# Learned estimates of DFT results

[ML-DFT-r2SCAN] Zn3Si6O12N2 [P-3]: mean linear CTE at 300 K = 2.1 ppm/°C
[ML-r2SCAN, quasi-harmonic to first order] YCoRh2B [P4/mmm]: direction-averaged linear expansion coefficient α_L(300 K) computed with the r2SCAN functional = 8.9 ppm/°C
[ML-r2SCAN, quasi-harmonic to first order] ordered ZrGe0.125Si0.875 [P-1]: direction-averaged linear expansion coefficient α_L(300 K) computed with the r2SCAN functional = 7.7 ppm/°C
[ML-r2SCAN, quasi-harmonic to first order] Ca2Ni4AlP3 [P-4m2]: direction-averaged linear expansion coefficient α_L(300 K) computed with the r2SCAN functional = 13.3 ppm/°C